Calculated results with some random noise added

At the approximate HSE06 level, the 1NN complex of the N-on-O substitution with S occupying one O site in monoclinic HfO2 (remark: N_O–S_O(+7) has rearranged away from the named sites; N_O–S_O(+7) may not be converged; N_O–S_O(+5) may not be converged; a level of N_O–S_O may be missing) shows a ε(+7/+5) − E_V of 1.11 eV.